Values estimated by a neural network (not calculations).

c-BN(001) covered by Ti$_2$N; ML-DFT (r2SCAN); specific interfacial energy 2.57 J m-2
Y2C on In2AsP(110); ML-DFT (r2SCAN); specific interfacial energy -2.06 J m-2
RuAl on AlN(10-10); ML-DFT (r2SCAN); specific interfacial energy 2.54 J m-2
AlP(110) covered by Hf$_2$Au; ML-DFT (r2SCAN); specific interfacial energy 0.59 J m-2
AlGaSb$_2$(001) covered by Ta$_2$C; ML-DFT (r2SCAN); specific interfacial energy 1.42 J m-2
Mg3La on SiGe(001); ML-DFT (r2SCAN); specific interfacial energy -0.40 J m-2
InAlAs$_2$(110) covered by ScB$_{12}$; ML-DFT (r2SCAN); specific interfacial energy 1.67 J m-2
BAs(001) covered by ZrNi; ML-DFT (r2SCAN); specific interfacial energy 0.12 J m-2
AlN(000-1) covered by ScNi$_2$Ga; ML-DFT (r2SCAN); specific interfacial energy 1.27 J m-2
Y2In on AlGaN2(10-10); ML-DFT (r2SCAN); specific interfacial energy -0.77 J m-2
ZnO(000-1) covered by Y$_3$Si$_5$; ML-DFT (r2SCAN); specific interfacial energy -4.40 J m-2
AlN(0001) covered by Ho; ML-DFT (r2SCAN); specific interfacial energy 0.05 J m-2